Estimated by a model fitted to DFT

crystal & method & remark & result \\
\hline
Pa-3 CuS2(100) on F-43m GaAs(100) & ML-r2SCAN+rVV10 & this method failed a lab check: work of separation & ideal work of separation (W_sep) 1.16 J m-2 \\
rock-salt InTe (100) grown on hexagonal WSe₂ (0001) & ML-r2SCAN+rVV10 & this method failed a lab check: work of separation & ideal work of separation (W_sep) 0.32 J m-2 \\
fcc Rh (111) grown on tetragonal NbP (001) & ML-r2SCAN+rVV10 & - & ideal work of separation (W_sep) 5.39 J m-2 \\
Pm-3m ScRh3(110) on C2/m Al2O3(100) & ML-r2SCAN+rVV10 & this method failed a lab check: work of separation & ideal work of separation (W_sep) 1.22 J m-2 \\
P-3m1 BaMg2Sb2(0001) on Pm-3m TlBr(110) & ML-r2SCAN+rVV10 & - & ideal work of separation (W_sep) 0.6 J m-2 \\
Pnma PdSi(101) on P6222 NbGe2(10-11) & ML-r2SCAN+rVV10 & - & ideal work of separation (W_sep) 2.37 J m-2 \\
TaN (112̄0) [P6̄m2] grown on monoclinic ScAl₃N₄ (010) [wurtzite (11-20)] & ML-r2SCAN+rVV10 & this method failed a lab check: work of separation & ideal work of separation (W_sep) 2.6 J m-2 \\
hexagonal LiPd (101̄0) grown on fcc Rh (100) & ML-r2SCAN+rVV10 & - & ideal work of separation (W_sep) 3.99 J m-2 \\
orthorhombic Ta₃S₂ (010) grown on hexagonal Si₃N₄ (101̄0) & ML-r2SCAN+rVV10 & this method failed a lab check: work of separation & ideal work of separation (W_sep) 0.58 J m-2 \\
Fd-3m NdMg2(110) on P4/mmm MnPt(001) & ML-r2SCAN+rVV10 & - & ideal work of separation (W_sep) 2.9 J m-2 \\
Imm2 Cu2GeTe3(010) on I-42d SiO2(110) & ML-r2SCAN+rVV10 & this method failed a lab check: work of separation & ideal work of separation (W_sep) 0.53 J m-2 \\
Pm-3m Ni3Si(110) on Fddd TiSi2(010) & ML-r2SCAN+rVV10 & - & ideal work of separation (W_sep) 4.23 J m-2 \\
P21/m ZrSe3(001) on Pnma GdAlO3(001) & ML-r2SCAN+rVV10 & - & ideal work of separation (W_sep) 0.55 J m-2 \\
orthorhombic Pd₇Se₄ (010) grown on monoclinic Ag₂ZnSiO₄ (010) & ML-r2SCAN+rVV10 & this method failed a lab check: work of separation & ideal work of separation (W_sep) 1.44 J m-2 \\
cubic LaMg₂ (110) grown on bcc Ra (110) & ML-r2SCAN+rVV10 & - & ideal work of separation (W_sep) 0.93 J m-2 \\
orthorhombic Pd₃B (010) grown on rock-salt KH (110) & ML-r2SCAN+rVV10 & this method failed a lab check: work of separation & ideal work of separation (W_sep) 1.47 J m-2 \\
Cmcm ScSi(001) on R-3m GaGeTe(0001) & ML-r2SCAN+rVV10 & this method failed a lab check: work of separation & ideal work of separation (W_sep) 0.47 J m-2 \\
anti-anatase-type Mo₂N (100)/Ba (110) interface & ML-r2SCAN+rVV10 & this method has passed no lab check, and failed one on pairs that react & separation work 1.69 J m-2 \\
cubic TaC (100) grown on tetragonal MgH₂ (100) & ML-r2SCAN+rVV10 & this method failed a lab check: work of separation & ideal work of separation (W_sep) 1.58 J m-2 \\
L12 ThRh₃ (100) grown on hexagonal VB₂ (101̄2) & ML-r2SCAN+rVV10 & - & ideal work of separation (W_sep) 5.6 J m-2 \\
D88 Ti₅Si₃ (101̄0) grown on spinel MgIn₂S₄ (100) & ML-r2SCAN+rVV10 & this method failed a lab check: work of separation & ideal work of separation (W_sep) 2.28 J m-2 \\
cubic Ti₂C (110) grown on orthorhombic BaPbO₃ (001) & ML-r2SCAN+rVV10 & this method failed a lab check: work of separation & ideal work of separation (W_sep) 5.76 J m-2 \\
tetragonal WSi₂ (101) grown on hexagonal Ni₃N (101̄1) & ML-r2SCAN+rVV10 & - & ideal work of separation (W_sep) 5.31 J m-2 \\
hexagonal Tm (0001) grown on orthorhombic Pd₃Te₂ (110) & ML-r2SCAN+rVV10 & - & ideal work of separation (W_sep) 3.51 J m-2 \\
rhombohedral perovskite-type LaAlO₃ (112̄0)/Pb (001) interface & ML-r2SCAN+rVV10 & this method failed a lab check: a work of adhesion's change between two substrates & separation work 0.45 J m-2 \\
cubic NbRuSb (110) grown on perovskite SrBiO₃ (101̄) & ML-r2SCAN+rVV10 & - & ideal work of separation (W_sep) 3.5 J m-2 \\
cubic LiBr (110) grown on tetragonal LiOH (001) & ML-r2SCAN+rVV10 & - & ideal work of separation (W_sep) 0.2 J m-2 \\
cubic K₂PdCl₆ (111) grown on InSe (0001) [P6̄m2] & ML-r2SCAN+rVV10 & - & ideal work of separation (W_sep) 0.22 J m-2 \\
tetragonal MgF₂ (100) grown on MoSi2-type OsAl₂ (101) & ML-r2SCAN+rVV10 & - & ideal work of separation (W_sep) 1.21 J m-2 \\
cubic AgCl (100) grown on orthorhombic BaTiO₃ (100) & ML-r2SCAN+rVV10 & - & ideal work of separation (W_sep) 1.17 J m-2 \\
hexagonal La (0001) grown on trigonal IrGe₄ (0001) & ML-r2SCAN+rVV10 & - & ideal work of separation (W_sep) 3.13 J m-2 \\
I4/mcm Mo2B(101) on Pnnm PtGe2(101) & ML-r2SCAN+rVV10 & - & ideal work of separation (W_sep) 3.41 J m-2 \\